Learned estimates of DFT results for known or invented materials (not first-principles results).

When a (101) slab of orthorhombic BaMo2O4 in Pnma is calculated with ML-r2SCAN meta-GGA, the IP is 2.25 eV.
We ran ML-r²SCAN+rVV10 with HSE06 band edges on Cmcm Ta3N5(023) on Pm-3m SrTiO3(100) and found that its ΔEv (Ta3N5 relative to SrTiO3) is 1.48 eV.
When orthorhombic BaMg40Be7N32 in Imm2 is calculated with ML-r²SCANh, the heat of formation is -0.87 eV/atom.
We ran ML-HSE06 hybrid DFT on a (001) slab of monoclinic ZrPt2O6 in Cm (from the bulk band edges) and found that its IP is 7.91 eV.
We ran ML-r2SCAN meta-GGA on tetragonal ordered ZnS0.2Se0.8 in I-4m2 (remark: without LO-TO splitting) and found that its top zone-centre optical mode is 297 cm⁻¹.
When a (01-13) slab of trigonal Ca3NiSi6 in P-3m1 is calculated with ML-r2SCAN meta-GGA, the workfunction is 3.74 eV.
When orthorhombic La3Ge6Pd18Au2 in Pma2 is calculated with ML-r2SCAN meta-GGA, the estimated band gap is 0.00 eV.
We ran ML-r2SCAN meta-GGA on the (310) surface of Y6Ga2S3 in C2/m and found that its workfunction is 3.27 eV.
When orthorhombic gallium ferrite in Pmc21 is calculated with ML-r2SCAN meta-GGA, the εs is 17.2.
When Cs2MgTe2 in Cmc21 is calculated with ML-r²SCAN+rVV10, the effective mass of electrons is 0.28 m0.
When hexagonal Cs3Ti3Rh2Au8 in P63/mmc is calculated with ML-r2SCAN meta-GGA, the heat of formation is -0.35 eV/atom.
We ran ML-DFT (PBEsol) on trigonal CsNb2Mo6N9 in P3m1 and found that its modulus of elasticity in shear is 103 GPa.